Estimated by a model fitted to DFT

Compound, Method, Remark, Work of separation [J/m²]
film of Cu(100) on BaNb2O6(021), ML-r2SCAN+rVV10, this method failed a lab check: work of separation, 0.7
film of ZrPtGe(100) on V(100), ML-r2SCAN+rVV10, -, 3.8
film of V3Ge(110) on YOF(0001), ML-r2SCAN+rVV10, this method failed a lab check: work of separation, 1
film of tetragonal HfO2(001) on NaErS2(10-14), ML-r2SCAN+rVV10, -, 0.7
I41/amd Mo2N(001) on P42/mnm FeGa3(001), ML-r2SCAN+rVV10, this method failed a lab check: work of separation, 3
film of RuO2(101) on TmIn3(100), ML-r2SCAN+rVV10, -, 3
Fm-3m NaCl(100) on I4/mmm Ba3In2O6(001), ML-r2SCAN+rVV10, -, 0.4
film of CuAlTe2(001) on CdSiAs2(101), ML-r2SCAN+rVV10, -, 0.7
film of hexagonal Co(0001) on Mn2Au(103), ML-r2SCAN+rVV10, -, 3.7
film of TaIr3(100) on Cu2ZnSnS4(100), ML-r2SCAN+rVV10, this method failed a lab check: work of separation, 3
Fm-3m Ag(100) on I4/mmm Ba2ZrS4(001), ML-r2SCAN+rVV10, this method failed a lab check: work of separation, 0.8
Im-3m K(110) on I-42d CuBS2(101), ML-r2SCAN+rVV10, this method failed a lab check: work of separation, 0.9
film of TaRu(101) on TaB2(10-12), ML-r2SCAN+rVV10, -, 4.4
Pm-3m BaNbO3(100) on R-3m KHoS2(0001), ML-r2SCAN+rVV10, this method failed a lab check: work of separation, 0.7
film of Cu(100) on BaI2(001), ML-r2SCAN+rVV10, this method failed a lab check: work of separation, 0.6
film of AgLaOS(001) on TlCl(100), ML-r2SCAN+rVV10, -, 0.8
Cmcm ZrGe2(001) on P-43m Cu3NbS4(100), ML-r2SCAN+rVV10, this method failed a lab check: work of separation, 1.3
film of Zn(0001) on Li2CeP2(0001), ML-r2SCAN+rVV10, this method failed a lab check: work of separation, 0.8
film of Cr2AlC(0001) on OsP2(010), ML-r2SCAN+rVV10, this method failed a lab check: work of separation, 5.1
Cmcm ZrSi2(001) on Fd-3m PrPt2(110), ML-r2SCAN+rVV10, -, 3.3
film of ThNi2(10-10) on Ba2PbO4(110), ML-r2SCAN+rVV10, this method failed a lab check: work of separation, 3.1
film of Cu2HgSiSe4(010) on GdNbO4(22-1), ML-r2SCAN+rVV10, -, 0.7
film of Cr2AlC(10-10) on GaAs(110), ML-r2SCAN+rVV10, this method failed a lab check: work of separation, 1.1
Pb(001)/BiOCl(001) (matlockite structure) stack, ML-r2SCAN+rVV10, this method failed a lab check: a work of adhesion's change between two substrates, 0.3
film of Mg(0001) on RbDyO2(10-14), ML-r2SCAN+rVV10, this method failed a lab check: work of separation, 0.7
P4/mbm Nb3B2(110) on P63/mcm Y5Ge3(10-10), ML-r2SCAN+rVV10, -, 3.9
film of cubic TaN(100) on NbC(100), ML-r2SCAN+rVV10, -, 3.9
film of Nb3Sn(110) on TlAlF4(001), ML-r2SCAN+rVV10, this method failed a lab check: work of separation, 1.1
film of V3Si(100) on YN(100), ML-r2SCAN+rVV10, this method failed a lab check: work of separation, 2.4
film of NbRuSb(110) on Ca2Ge(011), ML-r2SCAN+rVV10, -, 1.7
film of LaCd(110) on La3TaO7(001), ML-r2SCAN+rVV10, this method failed a lab check: work of separation, 2
Fm-3m YB12(110) on Fd-3m YIr2(110), ML-r2SCAN+rVV10, -, 4.7